Task: estimate the ML-r2SCAN+rVV10 with HSE06 band edges result for P63/mmc Sr(0001) on F-43m NbFeSb(100) (remark: this method failed a lab check).
Answer: electron Schottky barrier 0.48 eV

Task: estimate the ML-r2SCAN result for Hf3Si2 on InGaP2(001).
Answer: interfacial energy 0.11 J m-2

Q: What does ML-r2SCAN give for the (201) surface of SiN2 (P42/mmc)?
A: The surface energy per unit area is 2.76 J m-2.

Q: What does ML-r2SCAN give for SnRuIrO6 (No. 102) (at 300 K)?
A: The isotopically pure κph is 39 W/(m K).

Q: What does ML-r2SCAN give for ScNb2Co2As2 (No. 215)?
A: The shear modulus of elasticity is 76 GPa.

Q: What does ML-r2SCAN give for Ac11AgNb3ReO28 (No. 1)?
A: The ε_elec from r2SCAN is 4.42.

Q: What does ML-r2SCANh give for PbCdZnF6 (No. 163)?
A: The static k value is 13.7.

Task: estimate the ML-r2SCAN+rVV10 result for 1L α-In2Se3 (tetrahedral In down) on a Re (0001) electrode.
Answer: work per unit area to rigidly separate the interface 3.04 J m-2

Task: estimate the ML-r2SCAN+rVV10 with HSE06 band edges result for Bi(0001) on ZrO2(111) (baddeleyite structure).
Answer: electron Schottky barrier 1.42 eV

Task: estimate the ML-r2SCAN+rVV10 with HSE06 band edges result for a tetragonal HfO2 (100)/InAs (110) junction.
Answer: valence band offset Ev(HfO2) − Ev(InAs) -3.25 eV

Q: What does ML-r2SCAN give for a neutral O vacancy in ZnHfO3 (R-3) (O-rich)?
A: The E_f is 5.74 eV.

Task: estimate the ML model of a learned potential result for amorphous SiO2–Ga2O3–TiO2 (63 mol% SiO2, 21.2 mol% Ga2O3, 15.8 mol% TiO2).
Answer: volumetric mass density 2.89 g cm⁻³

Task: estimate the ML model of a learned potential result for amorphous Si0.96Sc0.04O1.27N0.47.
Answer: volumetric mass density 2.54 g cm⁻³

Task: estimate the ML-r2SCAN result for AgMg5S6 (No. 12) (remark: without LO-TO splitting).
Answer: ω_max(Γ) 348 cm^-1

Q: What does ML-r2SCAN give for Co8Al7 (P-62m)?
A: The plasma energy ħω_p is 2.75 eV.

Q: What does ML-r2SCAN give for the ZrO2/BiW interface, interfacial oxygen 7 nm⁻² (remark: a learned potential made the glass; this method failed a lab check)?
A: The effective work function (EWF) is 4.63 eV.

Task: estimate the ML-r2SCAN+U result for NaLiPuAg3O6 (C2/m).
Answer: E_form -1.48 eV atom⁻¹

Q: What does ML-r2SCAN give for SrCuO2I (No. 63)?
A: The shear modulus of elasticity is 19.1 GPa.

Q: What does ML-r2SCAN+rVV10 with HSE06 band edges give for 1L MoS2 on a TaN (110) electrode (remark: this method failed a lab check)?
A: The electron Schottky barrier is 0.54 eV.

Task: estimate the ML-r2SCAN result for Hf2Ge (051) (No. 71).
Answer: surface energy per unit area 1.93 J m-2

Q: What does an ML model of the study of adsorption in HSE06+D4 (starting from r2SCAN's structures) give for Li2Mn6Cu3Rh9 (201) (No. 11)?
A: The energy of adsorption of NH3 from the D4-corrected HSE06 hybrid functional is -1.15 eV.

Task: estimate the ML-r2SCAN result for the ZrO2/Sc3W interface (remark: a learned potential made the glass; this method failed a lab check).
Answer: effective work function (EWF) 3.58 eV

Task: estimate the ML-HSE06 result for TbCrO4 (No. 98) (remark: 4f levels left out).
Answer: predicted bandgap energy 2.03 eV

Task: estimate the ML-r2SCAN result for Ni3Ir4Pt6Rh10 (No. 221).
Answer: E_form 0.00 eV atom⁻¹

Task: estimate the ML-r2SCAN result for a neutral Rh vacancy in VRh6Ir (R-3m) (Rh-rich).
Answer: E_f 2.07 eV

Q: What does ML-r2SCAN give for Ba7SnMn4Y4O24 (010) (No. 8)?
A: The surface energy per unit area is 1.13 J m-2.

Q: What does ML-r2SCAN give for the (111) surface of In3Sn5Pd5 (C2/c)?
A: The WF is 4.28 eV.

Q: What does ML-r2SCAN give for Mn6Al3MoPd4 (No. 221)?
A: The shear modulus of elasticity is 55 GPa.

Q: What does ML-r2SCAN+rVV10 give for 1L ZrSe2 on a Zr (10-10) electrode?
A: The work per unit area to rigidly separate the interface is 2.46 J m-2.

Task: estimate the ML-r2SCAN+U+rVV10 result for CsLiMnCl4 (No. 11).
Answer: hole mass 3.6 m_0

Task: estimate the ML-r2SCAN with HSE06 band edges result for a Zr antisite on the B site in Ca7Zr(BO3)6 (No. 15) (remark: further charges may be stable).
Answer: acceptor level (0/1-) above Ev 4.87 eV

Task: estimate the ML-r2SCAN result for SbPd on amorphous HfO2 (remark: a learned potential made the glass).
Answer: unrelaxed Wad 0.24 J m-2